## hexagonal cadmium selenide (10-10)/orthorhombic molybdenum trioxide (100) heterostructure
ML-r2SCAN+rVV10 with HSE06 band edges results
valence band offset of CdSe with respect to MoO3: 2.70 eV

## orthorhombic yttrium fluoride (101) on top of cubic sodium telluride (111)
ML-r2SCAN+rVV10 results
remark: this method failed a lab check
work of separation: 0.48 J m⁻²

## monoclinic ordered Mg0.75Zn0.25Te0.75Se0.25 in C2, phosphorus-on-selenium substitution (P_Se)
ML-r2SCAN with HSE06 band edges results
remark: further charges may be stable
E(+/0) - E_VBM: 0.32 eV

## orthorhombic Ge2SY3 in Immm
ML-DFT-PBEsol results
intrinsic resistivity at 300 K: 31.8 μΩ·cm

## tetragonal lanthanum copper oxyselenide (102) contacted by hexagonal YCu5 (10-10)
ML-r2SCAN+rVV10 with HSE06 band edges results
remark: this method failed a lab check
electron barrier height: 1.24 eV

## β-Al0.25In0.25Ga1.5O3/β-Ga1.75In0.25O3, strained to β-Al0.25Ga1.75O3 (010)
an ML model of a dielectric-dependent hybrid with spin–orbit coupling results
remark: this method failed a lab check
conduction band offset of β-In0.25Ga1.75O3 with respect to β-Al0.25In0.25Ga1.5O3: -0.23 eV

## orthorhombic Al2Sb8Sc3Tl9 in Cmcm
ML-r2SCAN+rVV10 results
hole mass: 0.51 mₑ

## orthorhombic Al2ErO6Y in Pmc2_1
ML-HSEsol results
remark: 4f levels left out
estimated energy band gap: 7.43 eV